Machine-learning estimates, not calculations

SiC [P63mc], I migration by the interstitial mechanism, 4H, charge -1 by ML-DFT-r2SCAN => migration barrier 1.4 eV